According to ML-HSE06, a vacant tantalum site (Va_Ta) in monoclinic NbTaSnO₆ (Cc, No. 9) (remark: further charges may be stable) has a (0/-1) thermodynamic transition level above the valence band edge of 0.69 eV.

According to ML-r²SCAN with HSE06 band edges, Al on Si's site in Ag2ZnSiSe4 (I-4) (remark: further charges may be stable) has a (0/-1) thermodynamic transition level above the valence band edge of 0.12 eV.

According to ML-r²SCAN with HSE06 band edges, lithium on the zinc site (Li_Zn) in wurtzite ZnPo (remark: further charges may be stable) has a (0/-1) thermodynamic transition level above the valence band edge of 0.03 eV.

According to ML-DD-RSH-CAM, interstitial niobium (Nbᵢ) in orthorhombic NbSbO₄ (Pna2₁, No. 33) (remark: further charges may be stable) has a (0/-1) thermodynamic transition level above the valence band edge of 3.54 eV.